Estimated by a model fitted to DFT

cubic Fe(110)/β-PbF₂(110) by ML-r2SCAN+rVV10 (remark: this method failed a lab check: work of separation) => W_sep 0.99 J m-2
cubic LaCd(110)/hexagonal Ti₂AlC(0001) by ML-r2SCAN+rVV10 => W_sep 2.77 J m-2
tetragonal Zr₃Te(100)/ferroelectric orthorhombic HfO₂(100) by ML-r2SCAN+rVV10 (remark: this method failed a lab check: work of separation) => W_sep 1.66 J m-2
cubic Nb₃Sn(110)/cubic Nb₃Pt(110) by ML-r2SCAN+rVV10 => W_sep 6.07 J m-2
orthorhombic TiSi(001)/monoclinic PrCuS₂(001) by ML-r2SCAN+rVV10 (remark: this method failed a lab check: work of separation) => W_sep 1.56 J m-2
cubic ZrC(100)/cubic CoGa(111) by ML-r2SCAN+rVV10 => W_sep 3.66 J m-2
Fm-3m Cu(110) on Pnma Ni3B(010) by ML-r2SCAN+rVV10 => W_sep 4.23 J m-2
tetragonal VNi₃(101)/tetragonal Hf₅Te₄(100) by ML-r2SCAN+rVV10 => W_sep 2.07 J m-2
rock-salt KF(100)/cubic PbSe(110) by ML-r2SCAN+rVV10 => W_sep 0.27 J m-2
orthorhombic Mo₂C(101)/WC-type MoP(101̄1) by ML-r2SCAN+rVV10 => W_sep 4.13 J m-2
WC-type MoP(101̄1)/tetragonal SrHBr(001) by ML-r2SCAN+rVV10 (remark: this method failed a lab check: work of separation) => W_sep 0.7 J m-2
monoclinic Pt₃Si(111̄)/fluorite-type HgF₂(110) by ML-r2SCAN+rVV10 (remark: this method failed a lab check: work of separation) => W_sep 2.07 J m-2
Ccce AuSn4(010) on P4/nmm BaHfN2(001) by ML-r2SCAN+rVV10 (remark: this method failed a lab check: work of separation) => W_sep 0.9 J m-2
P4/mmm TiAl(101) on Pnma YScO3(110) by ML-r2SCAN+rVV10 (remark: this method failed a lab check: work of separation) => W_sep 2.09 J m-2
P-6m2 ZrTe(11-20) on C2/m As2Te3(100) by ML-r2SCAN+rVV10 (remark: this method failed a lab check: work of separation) => W_sep 1.06 J m-2
cubic CoGa(110)/B20 PdGa(110) by ML-r2SCAN+rVV10 => W_sep 2.92 J m-2